ML-r2SCAN+rVV10 gives triclinic C8H9BF5ClS (P-1, triclinic) a distance to the next valence band of 0.118 eV. ML-r2SCAN+rVV10 predicts that orthorhombic K3BiP2O8 (P2_12_12_1, orthorhombic) has a distance to the next valence band of 0.000 eV.